Surrogate-model predictions

With ML-predicted r2SCAN+rVV10, we obtain for Pm-3m TbZn(111) on P63/mmc MoSe2(0001) (remark: this method failed a lab check: work of separation) a work of separation (WoS) of 1.6 J/m2. With ML-predicted r2SCAN+rVV10, we obtain for a BaMoO3(111)/InVO4(010) stack (remark: this method failed a lab check: work of separation) a work of separation (WoS) of 2.5 J/m2. With ML-predicted r2SCAN+rVV10, we obtain for a HfH2(101)/TiB2(0001) stack a work of separation (WoS) of 4 J/m2. Calculations on Pm-3m VTc(110) on P63/mmc Mg(0001) with ML-predicted r2SCAN+rVV10 yield a work of separation (WoS) of 2.9 J/m2. Calculations on an As(0001)/Na2O(111) stack with ML-predicted r2SCAN+rVV10 (remark: this method failed a lab check: work of separation) yield a work of separation (WoS) of 0.4 J/m2. Calculations on a HgIn(10-14)/YB2(10-11) stack with ML-predicted r2SCAN+rVV10 yield a work of separation (WoS) of 1.8 J/m2. Calculations on a V3Si(100)/WB(001) stack with ML-predicted r2SCAN+rVV10 yield a work of separation (WoS) of 4.4 J/m2. Calculations on P4mm PbTiO3(100) on P4/nmm ThOS(001) with ML-predicted r2SCAN+rVV10 yield a work of separation (WoS) of 1 J/m2.